Machine-learning estimates for known or invented materials (not simulated directly)

[ML-r2SCAN+rVV10 with HSE06 band edges] PaAg2HgSeS3 (P1, triclinic), O atom occupying a Se lattice site, Δμ at the growth limit of lowest defect ΔHf (remark: further charges may be stable): defect formation enthalpy with the Fermi energy at midgap = 1.31 eV
[ML-r²SCAN] crystalline Re3W/a-HfO2 (remark: a learned potential made the glass; this method failed a lab check): effective work function (EWF) = 4.26 eV
[ML-r2SCAN+rVV10 with HSE06 band edges] Pb2O3(100)/SrSb2O6(10-12): VBO (Pb2O3 relative to SrSb2O6) = 1.76 eV
[ML-r²SCAN] NbNi2Li3O6 (Fddd, orthorhombic): predicted energy band gap = 2.62 eV
[ML-r²SCAN] Ta2Ca2O7 (I4122, tetragonal): predicted energy band gap = 3.90 eV
[ML-r²SCAN] SnZrSi2O7 (001) (C2, monoclinic): surface formation energy = 0.94 J/m2
[ML-r2SCAN+rVV10] amorphous Si0.92Li0.05P0.03O1.94 (remark: a learned potential made the glass): density (d) = 2.24 g/cc
[ML-r2SCAN+rVV10] Ga2TeSe4 (121) (I4/m, tetragonal): surface formation energy = 0.44 J/m2
[ML-r2SCAN+rVV10] amorphous Al46Ca23Ge16Zr15 oxide (remark: a learned potential made the glass): density (d) = 3.66 g/cc
[ML-r²SCAN] amorphous Al63B23Si14 oxide (remark: a learned potential made the glass): static relative permittivity εr = 6.58
[ML-r²SCAN] MgBa4O5 (100) (I4, tetragonal): VBM depth below vacuum = 2.99 eV
[ML-r2SCAN with HSE06 band edges] Zr2Si/Ga2AsSb(001) stack (remark: this method failed a lab check): electron injection barrier = 0.09 eV
[ML-HSE06] Sc2CeK2Se6 (C2/m, monoclinic): predicted energy band gap = 1.91 eV
[ML-HSE06] SrMnON (P4/mmm): predicted energy band gap = 0.60 eV
[ML-HSE06] amorphous Si0.71Al0.29OxNy (N/(N+O) = 0.12) (remark: a learned potential made the glass): predicted band gap including tail states = 5.09 eV
[ML-r2SCAN+U] Co2MnB2Sb3O14 (20-1) (Pm, monoclinic), from the bulk band edges: VBM depth below vacuum = 7.04 eV